Surrogate-model predictions

| formula | symmetry | case | method | remark | result |
|---|---|---|---|---|---|
| beta-Ga2O3 | C2/m | Fe substituting for Ga as a nearest neighbour of one B atom in place of a host Ga atom | ML-predicted HSE06 | - | binding energy for all-neutral constituents 0.08 eV |
| hafnon (HfSiO4) | - | Ba on Si's site next to W on Hf's site | ML-HSE06 | - | binding energy (positive if they attract) (between neutral defects) 4.26 eV |
| 4H-SiC | - | vacant Si site directly beside Ga at a site normally held by C | surrogate HSE06 | - | binding energy for Ga_C(-1) + v_Si(0) → Ga_C–v_Si(-1) 3.4 eV |
| cubic BN | - | +2 state of the Be interstitial | ML-predicted r2SCAN | - | hopping barrier for long-range diffusion 1.62 eV |
| monoclinic HfO2 | - | nearest-neighbour configuration of the La_Hf substitutional defect and As on the O sublattice | ML-HSE06 | shallow levels aren't counted | CBM-referenced depth of ε(+6/+4) 4.68 eV |
| ZnO | - | Au on interstitial sites carrying total charge -1, wurtzite | ML-predicted r2SCAN | - | migration barrier 0.88 eV |
| diamond cubic Si | Fd-3m | nearest-neighbour pair of the F interstitial and Ag substituting for Si | ML-HSE06 | shallow levels aren't counted | position of the +1/0 level above the VBM 0.44 eV |
| monoclinic ZrO2 | - | titanium on the zirconium site next to tungsten at a zirconium site | ML-predicted HSE06 | shallow levels aren't counted | transition level above valence band (+3/+2) 0.1 eV |
| wurtzite AlN | - | S on N's site next to interstitial Al | ML-HSE06 | shallow levels aren't counted | +2/+1 level relative to the VBM 4.29 eV |
| fluorite CaF2 | - | single Nb atom replacing Ca adjacent to a single Y atom replacing Ca | ML-HSE06 | shallow levels aren't counted | (0/-1) level measured from the valence band maximum 8.73 eV |
| Ni | Fm-3m | Te_Ni with a neighbouring V_Ni, fcc | ML-r2SCAN | - | long-range migration barrier 1.37 eV |
| θ-Al2O3 | - | nearest-neighbor pair of a molybdenum atom occupying an aluminum site and an In_Al substitution | ML-estimated HSE06 | shallow levels aren't counted | ε(-1/-2) referenced to the valence band edge 6.47 eV |
| quartz-type GeO2 | - | +3 state of I on interstitial sites | ML-predicted r2SCAN | - | rate-limiting migration barrier 1.16 eV |
| wurtzite GaN | - | nearest-neighbor pair of a Si_Ga substitution and Na at a Ga site | surrogate HSE06 | - | Fermi-level-dependent binding energy at mid-gap 1.12 eV |
| Hf0.5Zr0.5O2 in hafnia's polar orthorhombic form, with Hf and Zr in alternate (001) planes | - | Ca on Zr's site next to La on Zr's site | ML-HSE06 | - | binding energy (positive if they attract) (Ca_Zr(-2) + La_Zr(-1) → Ca_Zr–La_Zr(-3)) -0.26 eV |
| beta-Si3N4 | - | Sn_Si-Mn_i complex | ML-predicted HSE06 | - | binding energy (positive if they attract) (Fermi level at the conduction band's bottom) 0.01 eV |